These calculated values have been blurred a little, so none is exact

According to approximate DFT-HSE06, Y at the Hf position next to Y at the Hf position in m-HfO2 has a binding energy Eb ((Y_Hf–Y_Hf)^-2 formed from Y_Hf^-1 + Y_Hf^-1, energy cost of separating the pair) of -0.93 eV.